Approximate values from a learned model for possibly hypothetical materials

1. sodium antimonate/potassium tantalate heterojunction on NdGaO3(001): an ML model of a dielectric-dependent hybrid + SOC (remark: this method failed a lab check) conduction-band edge of KTaO3 above that of NaSbO3 0.9 eV
2. Sr0.5Ca0.5SnO3/PbSn0.25Ti0.75O3 heterojunction on SrTiO3(001): an ML model of a dielectric-dependent hybrid + SOC (remark: this method failed a lab check) conduction-band edge of PbSn0.25Ti0.75O3 above that of Sr0.5Ca0.5SnO3 -0.7 eV
3. lead metagermanate/sodium tantalate heterojunction on AgSbO3(001): an ML model of a dielectric-dependent hybrid + SOC (remark: this method failed a lab check) conduction-band edge of NaTaO3 above that of PbGeO3 2.4 eV
4. Ca0.5Pb0.5ZrO3/barium stannate heterojunction on PbSnO3(001): an ML model of a dielectric-dependent hybrid + SOC (remark: this method failed a lab check) conduction-band edge of BaSnO3 above that of Ca0.5Pb0.5ZrO3 -2.6 eV
5. Sr0.5Pb0.5SnO3/NaTa0.75Nb0.25O3 heterojunction on SrZr0.5Ti0.5O3(001): an ML model of a dielectric-dependent hybrid + SOC (remark: this method failed a lab check) conduction-band edge of NaTa0.75Nb0.25O3 above that of Sr0.5Pb0.5SnO3 -0.1 eV
6. β-Al1.25Ga0.75O3/β-Al0.75Ga1.25O3 on β-Al0.5Ga1.5O3(−201): an ML model of a dielectric-dependent hybrid + SOC (remark: this method failed a lab check) conduction-band edge of β-Al0.75Ga1.25O3 above that of β-Al1.25Ga0.75O3 -0.5 eV
7. La0.5Y0.5Al0.25Sc0.75O3/KTa0.75Nb0.25O3 heterojunction on NdScO3(001): an ML model of a dielectric-dependent hybrid + SOC (remark: this method failed a lab check) conduction-band edge of KTa0.75Nb0.25O3 above that of La0.5Y0.5Al0.25Sc0.75O3 -2.9 eV
8. K0.5Ag0.5TaO3/K0.5Na0.5TaO3 heterojunction on PrScO3(001): an ML model of a dielectric-dependent hybrid + SOC (remark: this method failed a lab check) conduction-band edge of K0.5Na0.5TaO3 above that of K0.5Ag0.5TaO3 0.0 eV
9. barium zirconate/strontium stannate heterojunction on Sr0.5Pb0.5ZrO3(001): an ML model of a dielectric-dependent hybrid + SOC (remark: this method failed a lab check) conduction-band edge of SrSnO3 above that of BaZrO3 -1.5 eV
10. β-Al0.5Ga1.5O3/β-Al1.25In0.5Ga0.25O3 heterojunction on β-Al0.25In0.25Ga1.5O3(010): an ML model of a dielectric-dependent hybrid + SOC (remark: this method failed a lab check) conduction-band edge of β-Al1.25In0.5Ga0.25O3 above that of β-Al0.5Ga1.5O3 0.0 eV
11. Ca0.5Pb0.5HfO3/LaGa0.25Sc0.75O3 heterojunction on NdScO3(001): an ML model of a dielectric-dependent hybrid + SOC (remark: this method failed a lab check) conduction-band edge of LaGa0.25Sc0.75O3 above that of Ca0.5Pb0.5HfO3 0.9 eV
12. SrTi0.75Ge0.25O3/BiGaO3 on GdScO3(001): an ML model of a dielectric-dependent hybrid + SOC (remark: this method failed a lab check) conduction-band edge of BiGaO3 above that of SrTi0.75Ge0.25O3 0.4 eV
13. lanthanum aluminate/LaAl0.75Sc0.25O3 heterojunction on Sr0.5Pb0.5Sn0.5Ti0.5O3(001): an ML model of a dielectric-dependent hybrid + SOC (remark: this method failed a lab check) conduction-band edge of LaAl0.75Sc0.25O3 above that of LaAlO3 0.5 eV
14. potassium tantalate/silver niobate heterojunction on AgNbO3(001): an ML model of a dielectric-dependent hybrid + SOC (remark: this method failed a lab check) conduction-band edge of AgNbO3 above that of KTaO3 -0.6 eV
15. β-Al1.5Ga0.5O3/β-Al0.75Ga1.25O3 heterojunction on β-Al1.5In0.25Ga0.25O3(001): an ML model of a dielectric-dependent hybrid + SOC (remark: this method failed a lab check) conduction-band edge of β-Al0.75Ga1.25O3 above that of β-Al1.5Ga0.5O3 -0.7 eV
16. Ba0.5Sr0.5Sn0.5Ti0.5O3/SrHf0.25Sn0.75O3 heterojunction on NaTa0.25Nb0.75O3(001): an ML model of a dielectric-dependent hybrid + SOC (remark: this method failed a lab check) conduction-band edge of SrHf0.25Sn0.75O3 above that of Ba0.5Sr0.5Sn0.5Ti0.5O3 0.1 eV